# Learned estimates of DFT results for real and hypothetical materials (not calculations)

[ML-r²SCAN+rVV10] cubic RbI(100)/orthorhombic Sr3SiO(001): interfacial dipole shift = -0.6 eV
[ML-r²SCAN+rVV10] orthorhombic Si2N2O(100)/hexagonal Zr2N2S(0001): interfacial dipole shift = 3.6 eV
[ML-r²SCAN+rVV10] cubic CaS(100)/cubic NaI(110): interfacial dipole shift = -0.4 eV
[ML-r²SCAN+rVV10] cubic MgAl2O4(100)/tetragonal AgAlS2(101): interfacial dipole shift = -0.1 eV
[ML-r²SCAN+rVV10] tetragonal CaCrO4(100)/cubic Gd2O3(110): interfacial dipole shift = 1.2 eV
[ML-r²SCAN+rVV10] cubic ZrB12(100)/tetragonal PtS(112): interfacial dipole shift = -0.7 eV
[ML-r²SCAN+rVV10] Fm-3m HfO2(110) on Pnma YCuS2(100): interfacial dipole shift = -1.9 eV
[ML-r²SCAN+rVV10] C2/m As2Te3(001) on Pmn21 Cu3AsS4(110): interfacial dipole shift = -0.3 eV
[ML-r²SCAN+rVV10] tetragonal YSi2(001)/cubic Lu2O3(100): interfacial dipole shift = 1.3 eV
[ML-r²SCAN+rVV10] tetragonal AgYTe2(100)/tetragonal ZrO2(001): interfacial dipole shift = 0.9 eV
[ML-r²SCAN+rVV10] monoclinic ZrO2(11-1)/orthorhombic Bi2MoO6(100): interfacial dipole shift = -0.3 eV
[ML-r²SCAN+rVV10] Pbcn Rh2S3(001) on F-43m CdS(110): interfacial dipole shift = 0.5 eV
[ML-r²SCAN+rVV10] rhombohedral Ga2O3(01-12)/orthorhombic As2Se3(100): interfacial dipole shift = 0.4 eV
[ML-r²SCAN+rVV10] tetragonal Mo5Si3(110)/hexagonal CrSi2(10-10): interfacial dipole shift = 0.8 eV
[ML-r²SCAN+rVV10] orthorhombic Pt2Ge3(100)/tetragonal Ag2ZnSnS4(103): interfacial dipole shift = -0.7 eV
[ML-r²SCAN+rVV10] orthorhombic InGaN2(110) [wurtzite (10-10)]/hexagonal Ca5P3O12F(11-20): interfacial dipole shift = 1.1 eV
[ML-r²SCAN+rVV10] monoclinic HgCdO2(11-1)/orthorhombic ZrO2(110), coincidence cell 3: interfacial dipole shift = -0.3 eV
[ML-r²SCAN+rVV10] rhombohedral CuGaO2(01-12)/monoclinic Gd3BiO3(100): interfacial dipole shift = 0.8 eV
[ML-r²SCAN+rVV10] orthorhombic CaSO4(010)/hexagonal BaNiO3(11-20): interfacial dipole shift = 0.9 eV
[ML-r²SCAN+rVV10] Pna21 LiB3O5(100) on Ibam SiS2(010): interfacial dipole shift = 0.0 eV
[ML-r²SCAN+rVV10] tetragonal PrOI(001)/tetragonal BiOBr(001): interfacial dipole shift = 0.0 eV
[ML-r²SCAN+rVV10] Pm-3m KMnF3(111) on I4mm Pb2ZrTiO6(100) [perovskite (110)]: interfacial dipole shift = 0.0 eV
[ML-r²SCAN+rVV10] tetragonal Mo2B(101)/tetragonal SnO2(100): interfacial dipole shift = -2.0 eV
[ML-r²SCAN+rVV10] hexagonal NbGe2(10-10)/TiO2(112) (I41/amd): interfacial dipole shift = -1.7 eV
[ML-r²SCAN+rVV10] Cmcm CaPtO3(011) on Pmc21 AlInN2(010) [wurtzite (10-10)]: interfacial dipole shift = 0.6 eV
[ML-r²SCAN+rVV10] tetragonal FeF2(110)/TiO2(112) (I41/amd): interfacial dipole shift = -0.8 eV
[ML-r²SCAN+rVV10] cubic Al(110)/orthorhombic Si2N2O(010): interfacial dipole shift = -0.7 eV
[ML-r²SCAN+rVV10] cubic ScSe(100)/orthorhombic BaMgF4(010): interfacial dipole shift = 1.1 eV
[ML-r²SCAN+rVV10] F-43m GaP(100) on F-43m ZnSe(100), fit 2: interfacial dipole shift = -0.2 eV
[ML-r²SCAN+rVV10] Fm-3m TiN(100) on F-43m BP(110): interfacial dipole shift = -2.4 eV
[ML-r²SCAN+rVV10] Fm-3m CdF2(111) on I-4 InPS4(100): interfacial dipole shift = 0.1 eV
[ML-r²SCAN+rVV10] R-3m Bi2Te3(0001) on P4mm PbTiO3(100): interfacial dipole shift = -0.2 eV